Output of a DFT surrogate for known or invented materials (not simulated directly).

Calculations on a (0001)-oriented surface of calcium nitride fluoride (Ca<sub>2</sub>NF) [No. 166] with ML-DFT-r2SCAN yield an adsorption energy of COOH by r2SCAN of -1.16 eV.

With ML-DFT-r2SCAN, we obtain for the TlSr<sub>2</sub>SbO<sub>6</sub> (01-13) surface [No. 156] an adsorption energy of CO by r2SCAN of -1.02 eV.

With ML-RPBE, we obtain for the intermetallic Cu<sub>5</sub>Sn<sub>4</sub> (100) surface [No. 5] an adsorption energy of N by RPBE of 1.44 eV.

With ML-RPBE, we obtain for the intermetallic Ca<sub>2</sub>Ag<sub>2</sub>Sn (211) surface [No. 127] an adsorption energy of N by RPBE of 0.33 eV.

With an ML model of the study of adsorption in HSE06 (starting from r2SCAN's structures), we obtain for the TiSiCs (100) surface [No. 129] an adsorption energy of H by HSE06 of -0.45 eV.

With ML-RPBE, we obtain for the (110) surface of Ti2HfIr [Fm-3m] an adsorption energy of Cl by RPBE of -2.50 eV.

Calculations on the (111) surface of YCu4In [F-43m] with an ML model of the study of adsorption in HSE06 (starting from r2SCAN's structures) yield an adsorption energy of HCOO by HSE06 of -2.84 eV.

Calculations on the Hf<sub>4</sub>GaPN<sub>2</sub> (10-10) surface [No. 187] with an ML model of the study of adsorption in HSE06 (starting from r2SCAN's structures) yield an adsorption energy of H by HSE06 of -0.74 eV.